According to ML-r2SCAN meta-GGA, monoclinic La3Bi4Rh2I3O12 (space group P2_1) (calculated at 300 K) has a κL (isotopically pure) of 1.82 W/m-K.
At the ML-r²SCAN+rVV10 level, monoclinic ZnRaCa2O4 (space group P2/m) (calculated at 300 K) shows a κL (isotopically pure) of 2.25 W/m-K.
According to ML-r2SCAN meta-GGA, tetragonal In2GaP3 (space group I-4m2) (calculated at 300 K) has a κL (isotopically pure) of 45 W/m-K.
At the ML-r²SCAN+U level, triclinic DyAl4Ga3O12 (space group P1) (calculated at 300 K) shows a κL (isotopically pure) of 8.7 W/m-K.
According to ML-r²SCAN+rVV10, trigonal Tl2SrSb4Ge4O20 (space group P-31m) (temperature: 300) has a lattice contribution to the thermal conductivity at room temperature (directional average, single isotope per element, r2SCAN + BTE) of 6.6 W/m-K.
According to ML-r²SCAN+rVV10, YScGaF9 (space group P-3m1) (at 300 K) has a κL (isotopically pure) of 2.67 W/m-K.
At the ML-r2SCAN meta-GGA level, CaBe2N2 (space group I4/mcm) (at 300 K) shows a κL (isotopically pure) of 15.7 W/m-K.
At the ML-r²SCAN+rVV10 level, orthorhombic ordered AlSb0.5As0.25P0.25 (space group Pmm2) (calculated at 300 K) shows a κL (isotopically pure) of 34 W/m-K.
According to ML-r²SCAN+rVV10, rhombohedral CsBiSeS (space group R3m) (calculated at 300 K) has a κL (isotopically pure) of 1.22 W/m-K.
According to ML-r2SCAN meta-GGA, triclinic tellurium trioxide (space group P-1) has a lattice contribution to the thermal conductivity at room temperature (directional average, single isotope per element, r2SCAN + BTE) of 31.8 W/m-K.
At the ML-r2SCAN meta-GGA level, orthorhombic Na2PtSe2 (space group Cmc2_1) (calculated at 300 K) shows a κL (isotopically pure) of 1.93 W/m-K.
At the ML-r²SCAN+rVV10 level, Li7Ga8As8 (space group C2) (temperature: 300) shows a lattice contribution to the thermal conductivity at room temperature (directional average, single isotope per element, r2SCAN + BTE) of 3.09 W/m-K.
According to ML-r²SCAN+rVV10, cubic Rb3SbSe3 (space group P2_13) (calculated at 300 K) has a κL (isotopically pure) of 0.317 W/m-K.
According to ML-r²SCAN+U, Cs2RbF5 (space group P-1) (at 300 K) has a κL (isotopically pure) of 0.67 W/m-K.
At the ML-r²SCAN+U level, trigonal NiHfCl6 (space group P-31c) (calculated at 300 K) shows a κL (isotopically pure) of 2.05 W/m-K.
At the ML-r2SCAN meta-GGA level, tetragonal zinc gallium telluride (space group I-4) (calculated at 300 K) shows a κL (isotopically pure) of 5.7 W/m-K.
According to ML-r2SCAN meta-GGA, trigonal ZrPb2O6 (space group P-31m) (calculated at 300 K) has a κL (isotopically pure) of 8.6 W/m-K.
According to ML-r2SCAN meta-GGA, orthorhombic Sr2CuO2Br2 (space group Pmm2) (calculated at 300 K) has a κL (isotopically pure) of 2.80 W/m-K.
At the ML-r²SCAN+rVV10 level, orthorhombic Hg2TlPS2 (space group Pca2_1) (temperature: 300) shows a lattice contribution to the thermal conductivity at room temperature (directional average, single isotope per element, r2SCAN + BTE) of 0.36 W/m-K.
According to ML-r2SCAN meta-GGA, trigonal LiPmSe2 (space group P3m1) (temperature: 300) has a lattice contribution to the thermal conductivity at room temperature (directional average, single isotope per element, r2SCAN + BTE) of 5.8 W/m-K.
According to ML-r2SCAN meta-GGA, manganoquadratite (AgMnAsS3) has a lattice contribution to the thermal conductivity at room temperature (directional average, single isotope per element, r2SCAN + BTE) of 1.01 W/m-K.
At the ML-r2SCAN meta-GGA level, Li2InGaGe4 (space group P1) (temperature: 300) shows a lattice contribution to the thermal conductivity at room temperature (directional average, single isotope per element, r2SCAN + BTE) of 3.7 W/m-K.
At the ML-r2SCAN meta-GGA level, trigonal gallium vanadate (space group P3_121) (calculated at 300 K) shows a κL (isotopically pure) of 2.02 W/m-K.
According to ML-r2SCAN meta-GGA, triclinic Bi6Ti3MoO18 (space group P1) (calculated at 300 K) has a κL (isotopically pure) of 1.34 W/m-K.